Surrogate-model predictions for known or invented materials

With ML-r²SCAN, we obtain for Mg2NiCo5B2 (P4/mbm) a plasma frequency of 2.86 eV. With ML-r²SCAN, we obtain for LaScGa4 (F-43m) a plasma frequency of 4.11 eV. Calculations on S vacancy in La2Ag2O2TeS (P4mm) with ML-r2SCAN with HSE06 band edges (remark: further charges may be stable) yield a transition level above valence band (0/-1) of 1.98 eV. With ML-r2SCAN+rVV10, we obtain for Y8AuTe4Se3 (R-3m) an estimated band gap of 0.00 eV. Calculations on the AgMg(110)/SnO2(100) (rutile type) interface with ML-r2SCAN+rVV10 (remark: this method failed a lab check) yield a work of separation of 2.03 J/m². Calculations on Li3Sb3TeO12 (P41) with ML-r²SCAN yield a static permittivity of 11.7. Calculations on Th3B2C3 (P2/m) with ML-r²SCAN yield a bulk modulus of 135 GPa. With ML-r2SCAN+rVV10, we obtain for amorphous Si68Ca32 oxynitride with 44% N (remark: a learned potential made the glass) a Young's modulus of 114 GPa. With ML-r2SCAN+rVV10, we obtain for Fm-3m LaTe(100) on Fm-3m Au(100) (remark: this method failed a lab check) a work of separation of 1.95 J/m². With ML-HSE, we obtain for Ca2LaAl3HfSi2O14 (C2) an electronic permittivity of 3.13. With ML-r²SCAN, we obtain for V4SiSe8 (R3m) a hole mass of 4.3 m_e. With ML-r2SCAN+rVV10 with HSE06 band edges, we obtain for P63/mmc PtSn(10-11) on I4/mmm Ba3In2O6(001) (remark: this method failed a lab check) an electron barrier of -0.12 eV. With ML-r²SCAN, we obtain for Zn8TeO4S3 (P3m1) a bulk modulus of 97 GPa. With ML-r²SCAN, we obtain for In7Ni21W2N10(100) surface (Pm-3m) an adsorption energy of H by r2SCAN of -0.45 eV. Calculations on TiRh4Al (F-43m) with ML-r²SCAN yield a bulk modulus of 225 GPa. With ML-r²SCAN, we obtain for a neutral B-site vacancy in ZrB (Pnma) (μ_B at the B-rich limit) a defect formation energy of 2.71 eV. Calculations on Tl in Mo at 450 K with ML-r²SCAN yield a free energy of segregation to grain boundaries of -1.39 eV. With ML-r2SCAN+rVV10 with HSE06 band edges, we obtain for cubic BeSe(111)A contacted by tetragonal Fe2B(001), lattice match 3 (remark: this method failed a lab check) an electron barrier of 1.66 eV. With ML-r²SCAN, we obtain for a neutral Fe-site vacancy in Ce3FeAlS7 (P63) (μ_Fe at the Fe-rich limit) a defect formation energy of 0.48 eV. Calculations on Zn3Ta4O13 (P-1) with ML-r²SCAN yield an energy of formation of -2.65 eV/atom. Calculations on the (021) surface of LaGe2 (Cmcm) with ML-r²SCAN yield a work function of 3.97 eV. With ML-r2SCAN+U and HSE06, we obtain for NbVO3F (Cc) an electronic permittivity of 5.72. Calculations on Sr12LaY2Te12As3(122) surface (Pmm2) with ML-r2SCAN+rVV10 yield an ionization energy of 4.16 eV. Calculations on Ca2InSi2 (C2/m) with ML-r²SCAN yield a plasma frequency of 2.50 eV.